# Predictions of a model fitted to DFT for materials that may not exist

When KNaP6 (space group Fmmm) is calculated with ML-r2SCAN meta-GGA, the electron effective mass m* is 0.84 m_e.

When K<sub>4</sub>Sc<sub>3</sub>AsS<sub>8</sub> (space group R-3c) is calculated with ML-r2SCAN meta-GGA, the electron effective mass m* is 1.47 m_e.

We ran ML-r2SCAN meta-GGA on ZnGa<sub>2</sub>SnP<sub>4</sub> (space group Pmn2<sub>1</sub>) and found that its electron effective mass m* is 0.28 m_e.

When Np<sub>4</sub>PuS<sub>10</sub> (space group I4/m) is calculated with ML-r2SCAN meta-GGA, the electron effective mass m* is 10.2 m_e.